Machine-learning estimates, not calculations

{"formula": "Ag(001)/Pd2Si(0001) interface", "xc": "ML-r2SCAN+rVV10", "remark": "this method has passed no lab check, and failed one on pairs that react", "W_sep [J/m2]": 2.32}
{"formula": "PtCoO2(0001) [R-3m]/ZnS(0001)B [P6_3mc]", "xc": "ML-r2SCAN+rVV10", "remark": "this method failed a lab check: work of separation", "W_sep [J/m2]": 3.1}
{"formula": "PtCoO2(01-12) [R-3m]/KH(110) [Fm-3m]", "xc": "ML-r2SCAN+rVV10", "remark": "this method failed a lab check: work of separation", "W_sep [J/m2]": 1.28}
{"formula": "CuAl(10-1) [C2/m]/ZrPtGe(101) [Pnma]", "xc": "ML-r2SCAN+rVV10", "W_sep [J/m2]": 3.2}